These calculated values have been blurred a little, so none is exact.

What does approximate DFT (r2SCAN) give for the shift of the band offsets (Al0.25Ga0.75N less GaN) of B in place of Al or Ga at the interface of Al0.25Ga0.75N on GaN(0001) (2.85×10¹⁴ per cm²)? -0.02 eV.
Checked the approximate DFT (r2SCAN) segregation energy at the deepest site for Ir-doped Ru at 900 K and got -0.18 eV.
When Al in place of Ga at the interface of InAs on GaSb(001) (1.33×10¹⁴ per cm²) is treated with approximate hybrid DFT (HSE06), the energy relative to the main interface site (in place of Ga, in the fourth atomic layer of GaSb) is about 0.01 eV.
We consider the boron dopant occupying germanium site 1, surrounded by 1 Ti, 3 Ge and 1 Si, in the film of an a-Ti₀.₅₀(Si,Ge)0.50-on-Si₀.₅Ge₀.₅ contact (sample 1), for which the approximate r2SCAN (VASP, relaxed) shift of the electron barrier is about 0.3 eV.
Going by approximate DFT (r2SCAN), the upper bound on the migration barrier (in all three dimensions) for Wᵢ diffusion in orthorhombic yttrium fluoride (Pnma, No. 62, doubly positive, unpaired electrons: 2) should be 2.00 eV.
Next is a complex of an As monovacancy and a substitutional Te impurity at the As site (V_As–Te_As) in aluminum arsenide (remark: Te_As–v_As can rearrange into a lower defect), where approximate hybrid DFT (HSE06) puts the metastable transition level above valence band (+1/0) at about 0.73 eV.
In the approximate hybrid DFT (HSE06) description of a complex of a P monovacancy and a substitutional Si impurity at the Ga site (V_P–Si_Ga) in gallium phosphide (remark: Si_Ga–v_P can rearrange into a lower defect), the metastable transition level above valence band (+2/+1) is 0.88 eV.
When As in place of Ge or Si at the interface of Si0.5Ge0.5 on Ge(001) (0.78×10¹⁴ per cm²) (remark: the alloy is an ordered stand-in) is treated with approximate DFT (r2SCAN), the segregation energy (from the interior of Ge) is about -0.15 eV.
Question: For a silicon–oxygen divacancy (V_Si–V_O) in tetragonal zirconium silicate (I4₁/amd, No. 141) (remark: the host may rearrange around v_O–v_Si(+1); v_O–v_Si can rearrange into a lower defect), what is the transition level above valence band (+1/-2) in approximate PBE0? Answer: about 2.1 eV.
If you need the vacancy formation energy for diffusion of Rh-site Ti via Rh vacancies in rhodium metal, approximate DFT (r2SCAN) gives about 1.80 eV.
For reference, the approximate hybrid DFT (HSE06) transition level above valence band (+4/+3) for a complex of a substitutional N impurity at the O site and a substitutional Al impurity at the In site (N_O–Al_In) in bixbyite indium(III) oxide (Ia-3, No. 206) (remark: the host may rearrange around Al_In–N_O(+4); the host may rearrange around Al_In–N_O(+3)) is 0.73 eV.
Approximate DFT (r2SCAN) energy relative to the main interface site (in place of As, in the interior of In0.5Al0.5As) for selenium substituted for arsenic or phosphorus at the interface between In₀.₅Al₀.₅As and the InP(001) substrate (1.43×10¹⁴ per cm²): 0.07 eV.
Density functional theory with approximate HSE06+SOC puts the electron barrier from the first layer into the second for the Ge/SiGe (Ge fraction 0.8125) heterojunction, pseudomorphic on Si₀.₂₅Ge₀.₇₅(001) at about -0.12 eV.
In approximate DFT (r2SCAN), the lowest energy found relative to the nearest pair (charge 0, 3.42 Å apart) associated with a complex of a substitutional F impurity at the O site and a substitutional Al impurity at the Ge site (F_O–Al_Ge) in alpha-quartz germania (P3₁21, No. 152) is about 0.9 eV.
Note on Tl-doped Ti at 600 K: segregation energy at the deepest site with approximate DFT (r2SCAN) is about -0.5 eV.
